Machine-learning estimates, not calculations

1. HfZrO4 (hafnium zirconium oxide) in Pc, #7, lithium–tungsten complex (Li(Zr)–W(Hf)), an ordered alloy: surrogate HSE06 (remark: shallow levels aren't counted) (+3/+2) level's depth below the conduction band minimum 5.33 eV
2. sphalerite (ZnS), carbon–sodium complex (C(S)–Na(i)): surrogate HSE06 (remark: shallow levels aren't counted) (+1/0) level's depth below the conduction band minimum 2.75 eV
3. monoclinic ZrO2, molybdenum–tantalum complex (Mo(Zr)–Ta(Zr)): estimated HSE06 (remark: shallow levels aren't counted) (+3/+2) level's depth below the conduction band minimum 2.62 eV
4. zincblende SiC, germanium–vacancy complex (Ge(C)–Vac(C)): ML-predicted HSE06 (remark: shallow levels aren't counted) (+2/0) level's depth below the conduction band minimum 0.61 eV
5. beta-Ga2O3 in C2/m, As on O's site next to Sn on Ga's site: ML-HSE06 (remark: shallow levels aren't counted) (+4/+2) level's depth below the conduction band minimum 2.95 eV
6. monoclinic HfO2, copper–iron complex (Cu(i)–Fe(i)): ML-predicted HSE06 (remark: shallow levels aren't counted) (+4/+3) level's depth below the conduction band minimum 3.89 eV
7. beta-Si3N4, antimony–scandium complex (Sb(Si)–Sc(Si)): estimated HSE06 (remark: shallow levels aren't counted) (+1/0) level's depth below the conduction band minimum 5.63 eV
8. wurtzite AlN in P63mc, #186, zinc–chromium complex (Zn(Al)–Cr(i)): estimated HSE06 (remark: shallow levels aren't counted) (0/−1) level's depth below the conduction band minimum 1.06 eV